compound & space group & system & theory & remark & result \\
\hline
Sr$_{2}$Y$_{6}$ZnGe & C2/m, monoclinic & - & ML-r2SCAN meta-GGA & - & formation energy per atom -0.20 eV/atom \\
amorphous Si82La12Mg6 oxynitride with 26% N & - & - & an ML model of a learned potential & - & dens. 3.09 g/cm^3 \\
Bi (0001)/Bi$_{2}$Se$_{3}$ monolayer & - & - & ML-r2SCAN+rVV10 with HSE06 band edges & this method failed a lab check & n-type Schottky barrier -0.77 eV \\
ScNi on ZnS(110) & - & - & ML-r2SCAN with HSE06 band edges & this method failed a lab check & n-type Schottky barrier 0.91 eV \\
LiBa$_{7}$Ir$_{8}$F$_{48}$ & P1, triclinic & T/K = 300 & ML-r2SCAN meta-GGA & - & κ$_{L}$ (isotopically pure) 0.90 W m-1 K-1 \\
MgGe$_{2}$B$_{2}$O$_{8}$ & P$\bar{1}$, triclinic & - & ML-HSE06 hybrid DFT & - & predicted band-gap energy 5.58 eV \\
ordered Ba$_{4}$Zr$_{3}$Se$_{7.5}$S$_{2.5}$(11$\bar{2}$) surface & P2$_{1}$/c, monoclinic & from the bulk band edges & ML-r2SCAN+rVV10 & - & valence band maximum below the vacuum level 5.01 eV \\
TiNbSc$_{4}$ & P4/mmm, tetragonal & - & ML-r2SCAN meta-GGA & - & bulk elastic modulus 70 GPa \\
nickel dichloride & R$\bar{3}$m, rhombohedral & migration of the chlorine vacancy, ion charge: -1, path: the easiest & ML-r2SCAN+U+rVV10 on a learned potential's paths & - & diffusion barrier 1.15 eV \\
Ca$_{12}$FeAg$_{9}$Ge$_{6}$ & R$\bar{3}$m, rhombohedral & - & ML-r2SCAN meta-GGA & - & Drude plasma energy ħΩ_p 1.91 eV \\
β-Al0.5In0.5GaO3/β-In0.5Ga1.5O3 on β-Al0.5Ga1.5O3(001) & - & - & an ML model of a dielectric-dependent hybrid with spin–orbit coupling & this method failed a lab check & E$_{c}$(second layer) - E$_{c}$(first layer) -0.30 eV \\
Ta$_{3}$Ti$_{4}$Al$_{9}$Sb$_{8}$ & Pmn2$_{1}$, orthorhombic & - & ML-r2SCAN meta-GGA & - & bulk elastic modulus 105 GPa \\
HfCoSn & Pnma, orthorhombic & - & ML-r2SCAN meta-GGA & - & Drude plasma energy ħΩ_p 2.02 eV \\
AuSn$_{4}$Sb$_{5}$(118) surface & I4/mmm, tetragonal & - & ML-r2SCAN meta-GGA & - & E$_{surf}$ 0.41 J/m2 \\
ordered TlTa$_{0.5}$Nb$_{1.5}$Te$_{4}$ & P1, triclinic & - & ML-HSE06 hybrid DFT & - & predicted band-gap energy 0.08 eV \\
Cd$_{2}$GeS$_{4}$ & Pnma, orthorhombic & - & ML-HSE06 hybrid DFT & without LO-TO splitting & maximum zone-center phonon frequency (no LO-TO splitting) 418 1/cm \\
InGa$_{2}$As$_{3}$ & Cc, monoclinic & arsenic-on-indium antisite & ML-r2SCAN+rVV10 with HSE06 band edges & further charges may be stable & (+1/0) charge transition level above the VBM 0.71 eV \\
BCrV$_{2}$O$_{6}$ & R3, rhombohedral & - & ML-r2SCAN+U & - & CBM effective mass 9.9 m0 \\
La$_{2}$Y$_{11}$AlCu$_{2}$Au$_{16}$(01$\bar{1}$8) surface & R$\bar{3}$m, rhombohedral & - & ML-r2SCAN meta-GGA & - & electron work function 3.37 eV \\
Sn$_{0.9}$In$_{0.1}$O$_{1.95}$ glass & - & - & ML-r2SCAN meta-GGA & a learned potential made the glass & static relative permittivity ε$_{r}$ 14.8 \\
R-3m Pt2Te3(0001) on I-42d MgSiAs2(110) & - & - & ML-r2SCAN+rVV10 with HSE06 band edges & this method failed a lab check & n-type Schottky barrier 1.00 eV \\
AgMg$_{2}$InS$_{4}$(110) surface & I$\bar{4}$2m, tetragonal & - & ML-r2SCAN+rVV10 & - & E$_{surf}$ 0.71 J/m2 \\
BaV$_{13}$O$_{18}$ & P$\bar{1}$, triclinic & - & ML-r2SCAN+U & - & G 87 GPa \\
I41/a NbO2(121) on R-3m SnSb2Te4(0001) & - & - & ML-r2SCAN+rVV10 with HSE06 band edges & - & E$_{v}$(film) - E$_{v}$(substrate) -0.67 eV \\